These calculated values have been blurred a little, so none is exact.

This section concerns SnS on MoSSe, whose conduction band lineup (SnS measured from MoSSe) in approximate r2SCAN+rVV10 with HSE06 band edges is 0.22 eV.
The approximate HSE06 hybrid DFT value of the trap depth Ec − Et (0/-1) for the hydrogen-titanium pair (H_i–Ti_Mg) in periclase (MgO) is 1.08 eV.
Method: approximate r2SCAN meta-GGA; property: maximum E_saddle among steps that move the dopant; structure: diffusion of silicon-site arsenic via silicon vacancies in fluorite-type NiSi2; value: about 1.1 eV.
Method: approximate r2SCAN meta-GGA; property: [0 1 0] migration barrier; structure: Hf migration by the interstitial mechanism in YF3 (Pnma, orthorhombic, charge +2) (remark: At the highest saddle the closed shell isn't the lowest electronic state); value: about 1.70 eV.
This section concerns Li on Ga's site next to S on O's site in β-Ga2O3 (C2/m), whose pair binding energy (neutral defects, isolated defects minus complex) in approximate HSE06 hybrid DFT is about 2.4 eV.
Turning to interstitial carbon diffusion in bixbyite Y2O3 (q=-2), the approximate r2SCAN meta-GGA 3D migration energy Em (upper bound) amounts to about 2.43 eV.
